{"compound": "rhombohedral V2In4Ga6B14Pd", "space_group": "R3", "method": "ML-r²SCAN", "ρ [g/cc]": 5.90}
{"compound": "tetragonal SrTl2O4", "space_group": "I4_1/a", "method": "ML-r²SCAN+U", "ρ [g/cc]": 8.50}
{"compound": "orthorhombic Cu3Au8Zn2", "space_group": "Cmmm", "method": "ML-r²SCAN", "ρ [g/cc]": 14.8}
{"compound": "orthorhombic Y5ZrAu6", "space_group": "Cmmm", "method": "ML-r²SCAN", "ρ [g/cc]": 10.6}
{"compound": "monoclinic Ti8Ge4Se3S", "space_group": "P2_1/m", "method": "ML-r²SCAN", "ρ [g/cc]": 5.76}
{"compound": "rhombohedral Zn4Fe2AgRh", "space_group": "R3m", "method": "ML-r²SCAN", "ρ [g/cc]": 8.83}
{"compound": "monoclinic Ag3IrPb8", "space_group": "C2", "method": "ML-r²SCAN", "ρ [g/cc]": 11.4}
{"compound": "trigonal Sc15Zn2Cd3Bi3Se13", "space_group": "P3m1", "method": "ML-r²SCAN+D4", "ρ [g/cc]": 5.68}
{"compound": "orthorhombic ThAl4Ag2", "space_group": "Cmmm", "method": "ML-r²SCAN", "ρ [g/cc]": 6.80}
{"compound": "tetragonal In3GaCu2Sb2Te4S6", "space_group": "I-42m", "method": "ML-r²SCAN+rVV10", "ρ [g/cc]": 5.18}
{"compound": "CuSi2O5", "space_group": "Pmma", "method": "ML-r²SCAN+U", "ρ [g/cc]": 3.22}
{"compound": "Y4CoSn3", "space_group": "Pmm2", "method": "ML-r²SCAN", "ρ [g/cc]": 6.13}